Estimates, from a fitted model

compound | ML-estimated high-frequency dielectric constant
AgTb(MoO4)2: 4.54
R-3m Mg2PI: 5.7
neodymium iron cobalt sulfide Nd₂FeCoS₆: 10.5
YMnS3: 8.1
gallium silver telluride GaAg₂Te₃ (Cc): 11.0
europium erbium chromium oxide Eu₀.₂₅Er₀.₇₅CrO₃: 4.95
zinc manganese fluoride Zn₀.₉₄Mn₀.₀₆F₂: 2.19
R-3m MnBi₀.₂Sb₁.₈Te₄: 31.5
Rb₂BF₅: 1.83
cerium iron oxide CeFe₄O₁₂: 7.9
Ga₀.₇₅In₀.₀₀₆Al₀.₂₃C₀.₀₁₄N: 4.82
SrFe2B2O7: 3.75
strontium arsenide Sr₅As₄: 8.4
Cs9Co8Cl25: 2.90
thallium iodide TlI₂: 6.7
MnGeF₆: 2.04
strontium magnesium scandium oxide Sr₂Mg₂Sc₁₂O₂₂: 4.01
dysprosium copper oxide Dy₂CuO₄ (I4/mmm): 5.9
Mg0.87Fe0.13O: 3.21
manganese copper oxide MnCuO₃: 7.8
CaCu3Sn4O12: 4.61
hafnium titanium cadmium telluride Hf₂Ti₂Cd₃Te₁₁: 14.5
cobalt bromide CoBr: 4.90
gallium indium antimonide Ga₀.₉₅In₀.₀₅Sb (F-43m): 14.6
iron chromium oxide Fe₁.₀₄Cr₀.₉₆O₃: 6.2
LiRb₄Br₂Cl₃: 2.39
cadmium zinc oxide Cd₀.₉₂Zn₀.₀₈O: 5.2
rubidium silver fluoride Rb₀.₈Ag₀.₂F: 2.07
Tb5TlO8: 4.30
Bi₁.₃Sb₀.₇Te₃: 39.4
terbium lanthanum oxide TbLaO₃: 4.22
Li₃SeI: 4.04